compound	symmetry	functional	high-frequency polarizability α_∞ [Å³ per formula unit]
CuWO3	No. 8	ML-HSE06	9.4
EuGa2Cl8	No. 13	ML-r2SCAN+rVV10 and HSE06	26.5
CsK2PdF5	No. 127	ML-HSE06	11.4
Ba2Ag2SSeF2	P4mm	ML-r2SCAN	23.5